# Estimates from a network trained on simulations for possibly hypothetical materials

[ML-r²SCAN] Mn2InCr3S8 (space group R-3m): hole mass = 2.3 m_e
[an ML model of a learned potential] amorphous La34Si28Ti20Al18 oxide: density = 4.3 g/cm³
[ML-r2SCAN+rVV10] C18H26Te4N6O14 (space group P-1): energy of formation = -0.4 eV per atom
[ML-r²SCAN] V4Cr5Al (space group P4/mmm), (001) surface: work function = 4.0 eV
[ML-r2SCAN+rVV10] a-HfO2-ZrO2-Y2O3-TiO2 (33.9 mol% ZrO2, 17 mol% Y2O3 and 7 mol% TiO2, balance HfO2) (remark: a learned potential made the glass): Young's modulus = 134 GPa
[ML-r²SCAN] Sc7In3Cu7Ru (space group Fm-3m): bulk modulus = 101 GPa
[ML-r²SCAN] V3Sc gate electrode on amorphous HfO2, with 2 O/nm² at the interface (remark: a learned potential made the glass): unrelaxed work of separation = 3.9 J/m²
[ML-r2SCAN with HSE06 band edges] NiB on GaN(10-10) (remark: this method failed a lab check): electron barrier = 0.9 eV
[ML-r²SCAN] ZrPd2Ir3 (space group P4mm): plasma frequency = 4.9 eV
[ML-r²SCAN] ScMnOs4 (space group P63mc), (10-13) surface: surface energy = 2.7 J/m²
[ML-r2SCAN+rVV10] Ru3As2 (space group P63/mmc): energy of formation = -0.1 eV per atom
[ML-r2SCAN with HSE06 band edges] Na2AlGa3S7 (space group Cm), sulfur vacancy (remark: further charges may be stable): transition level above valence band (+1/0) = 1.3 eV
[ML-r²SCAN] Ag7S4(011) surface (space group Pnma): work function = 5.4 eV
[ML-r2SCAN+rVV10] TlAsO2 (space group Pbcm): energy of formation = -1.1 eV per atom
[ML-DD-r2SCANH with spin-orbit coupling] SrZnSn2O6 (space group R3): estimated band gap = 4.7 eV
[ML-r2SCAN on a learned potential's paths] Zr3Zn3B (space group Fd-3m), Zn migration by the interstitial mechanism, path: the easiest: migration barrier = 0.4 eV